crystal & theory & remark & work of separation W_sep [J/m^2] \\
\hline
Sb(0001)/Sr-terminated SrSnO3(010) interface & ML-r2SCAN+rVV10 & this method failed a lab check & 0.36 \\
Re(0001) on ZrSiO4(100) (zircon structure) & ML-r2SCAN+rVV10 & this method failed a lab check & 1.13 \\
Fe(110)/Li-terminated LiAlO2(101) interface & ML-r2SCAN+rVV10 & this method failed a lab check & 0.97 \\
K(110)/MgWO4(010) interface & ML-r2SCAN+rVV10 & this method failed a lab check & 0.52 \\
Ag(001)/β-gallia-type Ga2O3(010) interface & ML-r2SCAN+rVV10 & this method failed a lab check & 1.28 \\
Bi(0001)/N-terminated MoN(11−20) interface & ML-r2SCAN+rVV10 & this method failed a lab check & 0.42 \\
Pt(001) on KBr(001) (rock salt structure) & ML-r2SCAN+rVV10 & this method failed a lab check & 0.63 \\
Pb(111)/rutile-type SiO2(110) interface & ML-r2SCAN+rVV10 & this method failed a lab check & 0.45 \\
Mo(110)/LiYF4(101) interface & ML-r2SCAN+rVV10 & this method failed a lab check & 0.63 \\
Sc(0001) on Ni2Si(100) (Co2Si structure) & ML-r2SCAN+rVV10 & this method failed a lab check & 4.08 \\
Sr(001)/Li2CO3(001) interface & ML-r2SCAN+rVV10 & this method failed a lab check & 0.35 \\
Au(111)/CuAlO2(01−12) interface & ML-r2SCAN+rVV10 & this method failed a lab check & 0.90 \\
Li(110)/AlF3(11−20) interface & ML-r2SCAN+rVV10 & this method failed a lab check & 0.85 \\
Li(110)/SrMoO4(001) interface & ML-r2SCAN+rVV10 & this method failed a lab check & 1.06 \\
Pt(001)/YAlO3(001) interface & ML-r2SCAN+rVV10 & this method failed a lab check & 1.66 \\
Ni(001)/PbWO4(101) interface & ML-r2SCAN+rVV10 & this method failed a lab check & 0.99 \\
Sc(0001)/LiF(001) interface & ML-r2SCAN+rVV10 & this method failed a lab check & 0.40 \\
CuPd(110)/LaAlO3(11−20) interface & ML-r2SCAN+rVV10 & this method failed a lab check & 1.37 \\
Ag(001)/CaWO4(001) interface & ML-r2SCAN+rVV10 & this method failed a lab check & 0.47 \\
Ir(001) on SnO(001) (litharge structure) & ML-r2SCAN+rVV10 & this method failed a lab check & 2.65 \\
RuAl(110)/Ta-terminated ε-TaN-type TaN(0001) interface & ML-r2SCAN+rVV10 & this method failed a lab check & 5.68 \\
W(110)/WO3(−101) interface & ML-r2SCAN+rVV10 & this method failed a lab check & 1.60 \\
Os(0001) on BaO-ended BaSnO3(001) (cubic perovskite structure) & ML-r2SCAN+rVV10 & this method failed a lab check & 0.75 \\
NiAl(110)/LaPO4(001) interface & ML-r2SCAN+rVV10 & this method failed a lab check & 0.72 \\